Provenance: each value below was estimated by a machine-learned model emulating the named method, and none was calculated or measured. Some random noise has been added.

Entry for the (Li$_{\mathrm{i}}$ + Pt$_{\mathrm{i}}$) complex in silicon: ML-estimated HSE06 binding energy (positive if they attract) (between neutral defects) = 1.1 eV.
Method: ML-estimated HSE06; property: attachment energy (one extra neutral interstitial joining a neutral cluster, positive if bound); structure: germanium containing Ni at an interstitial site attached to a vacant site bordered by one Mg in substitutional positions; value: 2.30 eV.
System: the Ag–Sr complex (Ag_Ge–Sr_Ge) in Ge; functional: ML-estimated HSE06; binding energy (neutral pair from neutral constituents, > 0 is attractive): 1.4 eV.
When the vacancy-centred Ge4V cluster in silicon (Si) (remark: all defects neutral) is treated with ML-estimated HSE06, the cumulative binding energy is 1.91 eV.
Note on Pt on Si's site next to Y on Si's site in zinc-blende SiGe (F-43m, an ordered alloy): binding energy (positive if they attract) (between neutral defects) with ML-estimated HSE06 is 1.00 eV.
Based on ML-estimated HSE06, the binding energy (energy cost of separating the pair) for neutral pair from neutral constituents for Nb on Ge's site next to interstitial Ag in zinc-blende SiGe (F-43m, an ordered alloy) is estimated at 2.3 eV.
When a complex of one vacancy and three As on adjoining lattice sites in diamond cubic Si (Fd-3m) (remark: all defects neutral) is treated with ML-estimated HSE06, the total cluster binding energy is 5.5 eV.
Using ML-estimated HSE06, we find that the sequential binding energy (energy with which the preformed neutral cluster holds one further neutral interstitial) for an interstitial C atom held at the vacancy-centred C3V cluster in diamond-cubic germanium (Fd-3m) is about 5.0 eV.
